Surrogate-model predictions for known or invented materials (not calculations).

Calculations on a-Si53C47 (mass density 2.476 g cm⁻³) with ML-r²SCAN+rVV10 (remark: a learned potential made the glass) yield a per-atom formation energy of 0.3 eV/atom. With ML-r²SCAN+rVV10, we obtain for a-La43Se41S16 (remark: a learned potential made the glass) a per-atom formation energy of -2.1 eV/atom. With ML-DFT (r2SCAN), we obtain for LuBi2O4F in P4/mmm, tetragonal (remark: without LO-TO splitting) a highest Γ-point phonon frequency of 564 cm^-1. With ML-r²SCAN+U and HSE06, we obtain for K2Rb3FeO4 in Pnnm a static relative permittivity of 10. With ML-DFT (r2SCAN), we obtain for amorphous As21Sb20Ge19Te40 (remark: a learned potential made the glass) an ε_s of 31. Calculations on Sr2B2O5 in Ima2 with ML-DFT (r2SCAN) yield a clamped-ion dielectric permittivity ε(∞) of 2.8. With ML-r²SCAN+rVV10 with HSE06 band edges, we obtain for the AlInP2 (100) [P-4m2] [zincblende (110)]/CaGeN2 (001) [I-42d] heterointerface a valence band step from CaGeN2 to AlInP2 of 0.8 eV. Calculations on Ra6Ca7H26 in C2/m, monoclinic with ML-hybrid DFT (HSE06) yield an estimated VBM–CBM gap of 3.5 eV. With ML-r²SCAN+rVV10, we obtain for K2PdPo2 in Immm, orthorhombic a ΔE_f of -0.7 eV/atom. Calculations on Fr3Ag2Br7 in I4/mmm with ML-r²SCAN+rVV10 yield a ΔE_f of -1.2 eV/atom. Calculations on BaMgSe2 in Pnma with ML-r²SCAN and r²SCAN+rVV10 yield a static relative permittivity of 14. Calculations on the La impurity in W at T = 750 K with ML-DFT (r2SCAN) yield a grain boundary segregation free energy of -2.7 eV. With ML-DFT (r2SCAN), we obtain for Gd4Ti8GaMo10Au8(11-1) in C2/m, monoclinic a WF of 3.8 eV. Calculations on Fm-3m K2S(110) on P-421m BaS3(101) with ML-r²SCAN+rVV10 (remark: this method failed a lab check) yield a work of separation W_sep of 0.6 J/m2. Calculations on amorphous 71.8SiO2·28.2Y2O3 with ML-r²SCAN+rVV10 (remark: a learned potential made the glass) yield a gravimetric density of 3.7 g cm⁻³. With ML-DFT (r2SCAN), we obtain for HfNbB2 in Cmcm a bulk modulus B_0 of 231 GPa.